These calculated values have been blurred a little, so none is exact

According to approximate HSE06, the O monovacancy in the first coordination shell of a single F atom replacing O in rhombohedral LaAlO3 has a binding energy in the neutral charge state of 0.04 eV.
According to approximate HSE06, a Mg atom occupying a Ga site paired with a Se_As substitution in ZB GaAs has a binding energy (positive if they attract) (Fermi level at the valence band's top) of 0.34 eV.
According to approximate HSE06, Cl on C's site next to P on Si's site in 4H-SiC (remark: Cl_C–P_Si(+4) may not be converged) has a transition level above valence band (+4/+3) of 0.27 eV.
According to approximate HSE06, mobile interstitial H carrying total charge +1 in ZrO2 (tetragonal) has an activation energy for migration (in all three dimensions) of 0.26 eV.
According to approximate HSE06, a nearest-neighbor pair of an yttrium atom occupying a hafnium site and titanium substituting for hafnium in monoclinic HfO2 [P21/c] has a transition level above valence band (0/-1) of 0.39 eV.
According to approximate HSE06, a complex of an interstitial H atom and one C atom in place of a host N atom at nearest-neighbour separation in cubic BN has a transition level for 0/-2 relative to the VBM of 5.44 eV.
According to approximate HSE06, fluorine substituting for oxygen paired with substitutional molybdenum on the indium sublattice in bixbyite In2O3 has a binding energy (positive if they attract) (F_O(+1) + Mo_In(+3) → F_O–Mo_In(+4)) of -1.48 eV.
According to approximate HSE06, Co_i with charge +1 in WSe2 (bulk 2H, unpaired electrons: 2) has a rate-limiting migration barrier (within the (0 0 1) plane) of 0.69 eV.
According to approximate HSE06, Bi occupying one Si site as a nearest neighbour of the Zn_Si substitutional defect in diamond cubic Si has a 0/-1 ionization level above the VBM of 0.74 eV.
At the approximate r2SCAN level, vanadium migration by the interstitial mechanism in InP [F-43m] (zinc-blende, charge +2, unpaired electrons: 3) shows a migration barrier for 3D diffusion of 0.66 eV.
At the approximate HSE06 level, Mg at a site normally held by Si as a nearest neighbour of C at a site normally held by O in α-quartz SiO2 [P3221] shows an energy of the -1/-2 transition above the valence band top of 5.22 eV.
According to approximate r2SCAN, Ar in interstitial configuration in charge state 0 in zinc-blende ZnTe has a migration barrier (in all three dimensions) of 1.3 eV.
At the approximate HSE06 level, a complex of sulfur in place of one oxygen atom and sulfur on the oxygen site in wurtzite ZnO shows a complex binding energy for total charge 0 of -0.18 eV.
According to approximate r2SCAN, Sc on the Zn site paired with a Zn vacancy in the -1 charge state in zinc-blende ZnSe has a diffusion barrier (in all three dimensions) of 1.08 eV.
According to approximate HSE06, a complex of beryllium at an aluminum site and zirconium in place of one aluminum atom in wurtzite AlN has a neutral-state association energy of 4.25 eV.
According to approximate HSE06, a F atom occupying an O site next to F on the O site in InGaZnO4 [P2/m] (an ordered alloy) has a binding energy (positive if they attract) (Fermi level at the valence band's top) of 0.24 eV.
According to approximate HSE06, the nearest-neighbour pair of N occupying one O site and N occupying one O site in cuprite Cu2O has a binding energy of the pair in charge state +1 of 0.39 eV.
According to approximate HSE06, C substituting for Al and one C atom in place of a host Al atom on neighbouring sites in α-Al2O3 [R-3c] has a pair binding energy at total charge +2 of 1.03 eV.
According to approximate HSE06, Hf on La's site next to a vacancy of O in hexagonal La2O3 [P-3m1] has an energy of the +1/-2 transition above the valence band top of 4.48 eV.
At the approximate HSE06 level, N on the Ge sublattice paired with the In_Ge substitutional defect at nearest-neighbour distance in germanium shows a binding energy associated with In_Ge(-1) + N_Ge(+1) → In_Ge–N_Ge(0) of 1.15 eV.
According to approximate HSE06, the Ge_Ga-O_N pair in wurtzite GaN has a binding energy associated with Ge_Ga(+1) + O_N(+1) → Ge_Ga–O_N(+2) of -0.82 eV.
According to approximate HSE06, a vacant O site and Ga occupying one Sn site side by side in rutile SnO2 has a binding energy with pair and constituents neutral of 2.45 eV.
At the approximate HSE06 level, As on Ge's site next to N on O's site in argutite (GeO2) (remark: As_Ge–N_O(+4) has rearranged away from the named sites; As_Ge–N_O(+4) may not be converged) shows an energy lowering upon pairing, As_Ge(+1) + N_O(+3) → As_Ge–N_O(+4) of -0.08 eV.
At the approximate HSE06 level, substitutional Fe on the Ti sublattice next to a vacant O site in tetragonal SrTiO3 [I4/mcm] (remark: sensitive to the host's soft mode; the perfect host can distort, which the reference lacks) shows a pair binding energy (Fe_Ti(+1) + v_O(+2) → Fe_Ti–v_O(+3)) of 0.1 eV.